Machine-learning estimates, not calculations

crystal  symmetry  case  method  remark  result
zinc-blende BN  -  complex of calcium substituting for boron and zirconium at a boron site  surrogate HSE06  shallow levels aren't counted  +2/+1 level relative to the VBM 0.21 eV
wurtzite GaN  P63mc  Mn_Ga substitution paired with a Na atom occupying a Ga site  ML-predicted HSE06  -  energy lowering upon pairing, Mn_Ga(0) + Na_Ga(-1) → Mn_Ga–Na_Ga(-1) 1.15 eV
4H-SiC  P63mc  As on Si's site next to Fe on Si's site  ML-estimated HSE06  shallow levels aren't counted  thermodynamic 0/-1 level above the valence band 2.68 eV
rutile SnO2  -  nearest-neighbor pair of an extra, interstitial H atom and interstitial Cu  surrogate HSE06  shallow levels aren't counted  +2/0 transition level relative to the CBM (downward) 0.06 eV
m-HfO2  -  Sn on the Hf site beside a N_O substitution  ML-HSE06  -  defect-pair binding energy for N_O(+2) + Sn_Hf(0) → N_O–Sn_Hf(+2) 0.39 eV
tetragonal SrTiO3  -  1NN complex of substitutional Cd on the Sr site with a single Al atom replacing Ti  estimated HSE06  -  binding energy for all-neutral constituents 0.07 eV
InGaZnO4  P2/m  Ca on Ga's site next to Hf on In's site, an ordered alloy  ML-HSE06  shallow levels aren't counted  +1/0 charge-state transition energy above the VBM 0.28 eV
C  Fd-3m  In_C-Sn_C pair  estimated HSE06  -  binding energy (positive if they attract) (In_C(0) + Sn_C(0) → In_C–Sn_C(0)) -0.02 eV
monoclinic ZrO2  -  complex of a Mn_Zr substitution and an O_i interstitial  ML-predicted HSE06  -  binding energy (positive if they attract) (between neutral defects) 0.34 eV
zinc-blende GaAs  -  Ga_As substitutional defect with an interstitial Cl atom as its nearest neighbour  estimated HSE06  -  binding energy (positive if they attract) (Ga_As(-2) + Cl_i(+1) → Ga_As–Cl_i(-1)) 1.49 eV
w-AlN  -  one Cd atom in place of a host Al atom and C occupying one Al site side by side  ML-estimated HSE06  -  binding energy (positive if they attract) (C_Al(+1) + Cd_Al(0) → C_Al–Cd_Al(+1)) 1.03 eV
α-quartz SiO2  P3221  As on O's site next to B on Si's site  estimated HSE06  shallow levels aren't counted  energy of the 0/-1 transition above the valence band top 4.65 eV